{"compound": "LiBe4P3", "space_group": "I-4m2, No. 119", "system": "P antisite on the Be site", "method": "ML-r²SCAN+rVV10 with HSE06 band edges", "remark": "further charges may be stable", "transition level ε(0/+) measured from the VBM [eV]": 1.02}
{"compound": "TbSF", "space_group": "P4/nmm, No. 129", "system": "Pr at the Tb position", "method": "ML-r²SCAN with HSE06 band edges", "remark": "further charges may be stable; 4f levels left out", "transition level ε(0/+) measured from the VBM [eV]": 0.01}
{"compound": "NaGeBO4", "space_group": "I-4, No. 82", "system": "O vacancy defect", "method": "ML-r²SCAN with HSE06 band edges", "remark": "further charges may be stable", "transition level ε(0/+) measured from the VBM [eV]": 2.72}
{"compound": "Ca3Ga2P4", "space_group": "C2/c, No. 15", "system": "P interstitial", "method": "ML-HSE06", "remark": "further charges may be stable", "transition level ε(0/+) measured from the VBM [eV]": 0.38}
{"compound": "Al11O15N", "space_group": "P1, No. 1", "system": "N antisite on the Al site", "method": "ML-r²SCAN with HSE06 band edges", "remark": "further charges may be stable", "transition level ε(0/+) measured from the VBM [eV]": 1.05}
{"compound": "GaScSb2", "space_group": "P-4m2, No. 115", "system": "Sb antisite on the Ga site", "method": "ML-DD-RSH-CAM", "remark": "further charges may be stable", "transition level ε(0/+) measured from the VBM [eV]": 0.72}
{"compound": "stannite-type Cu2CdGeTe4", "system": "In at the Cd position", "method": "ML-r²SCAN+rVV10 with HSE06 band edges", "remark": "further charges may be stable", "transition level ε(0/+) measured from the VBM [eV]": 0.68}
{"compound": "ordered Na1.5Li0.5Te", "space_group": "P-31m, No. 162", "system": "Ho at the Na position", "method": "ML-r²SCAN with HSE06 band edges", "remark": "further charges may be stable; 4f levels left out", "transition level ε(0/+) measured from the VBM [eV]": 2.75}
{"compound": "Y2ZnS4", "space_group": "Pnma", "system": "V on Y's site", "method": "ML-DD-RSH-CAM", "remark": "further charges may be stable", "transition level ε(0/+) measured from the VBM [eV]": 0.52}
{"compound": "BiLuO3", "space_group": "Pnma, No. 62", "system": "Pb at the Bi position", "method": "ML-r²SCAN with HSE06 band edges", "remark": "further charges may be stable", "transition level ε(0/+) measured from the VBM [eV]": 0.84}
{"compound": "Cs3HoSb2", "space_group": "P-3m1", "system": "Se on Sb's site", "method": "ML-HSE06", "remark": "further charges may be stable; 4f levels left out", "transition level ε(0/+) measured from the VBM [eV]": 1.17}
{"compound": "Cs2TaVN4", "space_group": "P-1, No. 2", "system": "Cs vacancy defect", "method": "ML-r²SCAN with HSE06 band edges", "remark": "further charges may be stable", "transition level ε(0/+) measured from the VBM [eV]": 0.09}